Properties predicted by machine learning for possibly hypothetical materials (not simulated directly)

ML-DFT (r2SCAN) predicts that Hf4C3N (space group R-3m, No. 166) has a bulk resistivity at room temperature of 12.7 μΩ-cm.
ML-DFT (r2SCAN) predicts that Tl2Be (space group P63/mmc, No. 194) has a bulk resistivity at room temperature of 28.0 μΩ-cm.
ML-DFT (r2SCAN) predicts that AgS2 (space group Pnnm) has a bulk resistivity at room temperature of 23.7 μΩ-cm.
ML-PBEsol + spin-orbit coupling predicts that Ag4Fe2Y7Te4 (space group P2/m, No. 10) has a bulk resistivity at room temperature of 111 μΩ-cm.
ML-DFT (r2SCAN) predicts that Eu3Mn6Ni2As6Pt6 (space group P4/nmm, No. 129) has a bulk resistivity at room temperature of 84 μΩ-cm.
ML-DFT (r2SCAN) gives SnCo9La21 (space group P42, No. 77) a bulk resistivity at room temperature of 288 μΩ-cm.
ML-DFT (PBEsol) predicts that Ta6Mo5Pt (space group Immm) has a bulk resistivity at room temperature of 12.8 μΩ-cm.
ML-DFT (r2SCAN) gives Sn3Rh4Si (space group Pm, No. 6) a bulk resistivity at room temperature of 21.8 μΩ-cm.
ML-DFT (r2SCAN) gives ZrN (space group Fm-3m) a bulk resistivity at room temperature of 13.8 μΩ-cm.
ML-DFT (r2SCAN) predicts that PdSrBN (space group P4/nmm, No. 129) has a bulk resistivity at room temperature of 26.2 μΩ-cm.
ML-DFT (r2SCAN) predicts that Sn2Li3Sb (space group P63/mmc, No. 194) has a bulk resistivity at room temperature of 39.7 μΩ-cm.
ML-DFT (r2SCAN) predicts that Ti36PTe35 (space group P-6m2, No. 187) has a bulk resistivity at room temperature of 148 μΩ-cm.
ML-DFT (r2SCAN) predicts that SrCa2Ti6Fe3N12 (space group Cmcm) has a bulk resistivity at room temperature of 122 μΩ-cm.
ML-DFT (r2SCAN) predicts that RuW2V2 (space group R-3m, No. 166) has a bulk resistivity at room temperature of 10.7 μΩ-cm.
ML-DFT (r2SCAN) predicts that Tb9UMn3B25 (space group P4/mbm) has a bulk resistivity at room temperature of 75 μΩ-cm.
ML-PBEsol + spin-orbit coupling gives Ti2Pa5CSe4S2 (space group Cmmm, No. 65) a bulk resistivity at room temperature of 89 μΩ-cm.
ML-DFT (r2SCAN) gives Rh3ScC (space group Pm-3m, No. 221) a bulk resistivity at room temperature of 29.5 μΩ-cm.
ML-DFT (r2SCAN) predicts that PdS2 (space group Pa-3, No. 205) has a bulk resistivity at room temperature of 55 μΩ-cm.
ML-DFT (r2SCAN) predicts that Mg4InFe3Pd4Pt4 (space group P-62m) has a bulk resistivity at room temperature of 19.5 μΩ-cm.
ML-DFT (PBEsol) gives BaLaPd4Sn2 (space group P-6m2) a bulk resistivity at room temperature of 22.1 μΩ-cm.
ML-DFT (r2SCAN) gives Hf4ScN5 (space group I4/m, No. 87) a bulk resistivity at room temperature of 13.7 μΩ-cm.
ML-DFT (PBEsol) gives Fe3Co2SiGe2 (space group Im-3) a bulk resistivity at room temperature of 47 μΩ-cm.
ML-DFT (PBEsol) predicts that Al4Y5La (space group P4/mmm, No. 123) has a bulk resistivity at room temperature of 50 μΩ-cm.
ML-DFT (r2SCAN) predicts that MnMg2Nb2 (space group I4/mmm, No. 139) has a bulk resistivity at room temperature of 25.3 μΩ-cm.